# Properties predicted by machine learning for real and hypothetical materials

formula; symmetry; system; method; remark; result
Bi1 Sb1 Te3; R3m, #160; -; ML-r²SCAN+rVV10; without LO-TO splitting; top zone-centre optical mode 161 cm-1
Mg2 O4 Si1; P21/c, #14; Mg vacancy (V_{Mg}) diffusion, ion charge: 2, path: the easiest; ML-HSE06 on a learned potential's paths; -; migration energy barrier 0.96 eV
Ho2O2Se(0001) deposited on RbH(100); -; -; ML-r²SCAN+rVV10; this method failed a lab check; W_sep 0.38 J/m²
In0.75Al0.25Sb/AlSb heterojunction, (001) orientation, at the in-plane lattice constant of GaSb; -; -; ML-HSE06 + SOC; this method failed a lab check; valence band step from the second layer to the first layer 0.56 eV